Estimates, from a fitted model

Table. ML-estimated bandgap [eV].
Bi7BF12 2.87
Bi1.01In0.99Se3 0.92
SmNbBi2O7 3.02
VAlO3 1.83
Sr2VFeO6 1.65
Ba2CdSb2 0.75
RbZnNdS3 3.16
InSnSbSe 0.27
Ag3SbO3 2.29
Zn0.422Ga0.413Se0.02S0.98 3.29
CsPbBr2.28Cl0.72 [Pnma, no. 62] 2.47
Ga0.94Sc0.06HO2 5.05
Na3SmCl6 6.00
Cs3Sn3I6Cl5 2.06
K2ZrGe3O9 5.02
Ge2MgNa2Se6 2.35
Al0.64In0.13Ga0.2231Co0.0069N 3.88
KLi2Sb 1.49
GaSb0.91Bi0.09 0.47
Ca0.9Ti0.1SrZnN2 1.95
K2Ga5Ag7S12 2.52
Ba2MnO4 1.39
KGdSe2 3.10
Cs4ZnP2 1.51